Predictions of a model fitted to DFT

At the ML-r²SCAN+rVV10 level, MnTm35Bi35O [Pm] shows a modulus of elasticity in shear of 33.9 GPa.

At the ML-r²SCAN level, Mn2NiSn3 [Cmmm, No. 65] shows a modulus of elasticity in shear of 49.0 GPa.